Surrogate-model predictions

1. ScRh3(100)/ZrNi3(10-11): estimated r2SCAN+rVV10 work of separation 4.8 J m⁻²